Machine-learning estimates, not calculations

[estimated HSE06] HfZrO4 (Pc), S on O's site next to interstitial K, an ordered alloy: complex binding energy with E_F at mid-gap = 0.15 eV